formula; symmetry; method; cell volume per atom [A^3/atom]
Li6La2Al2Si3; Cm; ML-r²SCAN; 19.2
Sr5Ni; I4/mmm; ML-r2SCAN+rVV10; 44.0